# Properties predicted by machine learning for materials that may not exist (not simulated directly)

[ML-r²SCAN+rVV10] Ti13.7Zr10Hf9.7O66.7 glass (remark: a learned potential made the glass): ΔE_form = -3.5 eV atom⁻¹
[ML-r²SCAN+rVV10] La–W–O–N glass (24.9 at.% La, 11.2 at.% W, 49.8 at.% O and 14.1 at.% N) (remark: a learned potential made the glass): ΔE_form = -2.9 eV atom⁻¹
[ML-r²SCAN+rVV10] amorphous Hf58Al30La12 oxide (remark: a learned potential made the glass): ΔE_form = -3.6 eV atom⁻¹
[ML-r²SCAN+rVV10] non-crystalline NbSiSb (atomic ratio Nb:Si:Sb = 65:32:3) (remark: a learned potential made the glass): ΔE_form = -0.4 eV atom⁻¹
[ML-r²SCAN+rVV10] WCNH glass (atomic ratio W:C:N:H = 37:16:24:23, density 2.000 g/cm³) (remark: a learned potential made the glass): ΔE_form = 0.0 eV atom⁻¹
[ML-DFT (r2SCAN)] MoMgTaH glass (atomic ratio Mo:Mg:Ta:H = 43:41:6:10) (remark: a learned potential made the glass): ΔE_form = 0.2 eV atom⁻¹
[ML-r²SCAN+rVV10] Ga14.4In12.5Sn8.3Si2.6O62.2 glass (remark: a learned potential made the glass): ΔE_form = -1.9 eV atom⁻¹
[ML-r²SCAN+rVV10] B18.5Al18.1Si2.8O60.6 glass (remark: a learned potential made the glass): ΔE_form = -2.8 eV atom⁻¹
[ML-r²SCAN+rVV10] amorphous In78Si15Sn7 oxide (remark: a learned potential made the glass): ΔE_form = -2.0 eV atom⁻¹
[ML-r²SCAN+rVV10] Si–Al–O–N glass (35.1 at.% Si, 2.2 at.% Al, 40.7 at.% O and 21.9 at.% N) (remark: a learned potential made the glass): ΔE_form = -2.2 eV atom⁻¹
[ML-r²SCAN+rVV10] SnSiSe glass (atomic ratio Sn:Si:Se = 44:13:43) (remark: a learned potential made the glass): ΔE_form = -0.2 eV atom⁻¹
[ML-r²SCAN+rVV10] Nb12.8P9.2Si7.7O70.3 glass (remark: a learned potential made the glass): ΔE_form = -2.7 eV atom⁻¹
[ML-r²SCAN+rVV10] amorphous Ti87Si13 oxynitride with 50% N (remark: a learned potential made the glass): ΔE_form = -2.3 eV atom⁻¹
[ML-r²SCAN+rVV10] amorphous Pt84In9W7 oxide (remark: a learned potential made the glass): ΔE_form = -1.2 eV atom⁻¹
[ML-r²SCAN+rVV10] Al–Zn–O–N glass (27.3 at.% Al, 19 at.% Zn, 41.4 at.% O and 12.4 at.% N) (remark: a learned potential made the glass): ΔE_form = -2.2 eV atom⁻¹
[ML-r²SCAN+rVV10] SiSbSe glass (atomic ratio Si:Sb:Se = 22:32:46) (remark: a learned potential made the glass): ΔE_form = -0.2 eV atom⁻¹
[ML-r²SCAN+rVV10] C:H glass (68 at.% C and 32 at.% H, density 1.990 g/cm³) (remark: a learned potential made the glass): ΔE_form = 0.2 eV atom⁻¹
[ML-r²SCAN+rVV10] BaBNH glass (atomic ratio Ba:B:N:H = 31:11:11:47, density 1.971 g/cm³) (remark: a learned potential made the glass): ΔE_form = -0.9 eV atom⁻¹
[ML-r²SCAN+rVV10] Si–B–Zr–O–N glass (29.7 at.% Si, 10.6 at.% B, 2.1 at.% Zr, 13.8 at.% O and 43.8 at.% N) (remark: a learned potential made the glass): ΔE_form = -1.4 eV atom⁻¹
[ML-r²SCAN+rVV10] amorphous Mo51Ge41La8 oxide (remark: a learned potential made the glass): ΔE_form = -2.2 eV atom⁻¹
[ML-DFT (r2SCAN)] non-crystalline FeInCr (atomic ratio Fe:In:Cr = 67:30:3) (remark: a learned potential made the glass): ΔE_form = 0.3 eV atom⁻¹
[ML-r²SCAN+rVV10] amorphous Te55La22Bi14Ta9 oxide (remark: a learned potential made the glass): ΔE_form = -1.9 eV atom⁻¹
[ML-r²SCAN+rVV10] B21.2Ga14.1Te2.4Zr1.6O60.8 glass (remark: a learned potential made the glass): ΔE_form = -2.3 eV atom⁻¹
[ML-r²SCAN+rVV10] Zn27.1Si10.4Ta4.2O58.3 glass (remark: a learned potential made the glass): ΔE_form = -2.2 eV atom⁻¹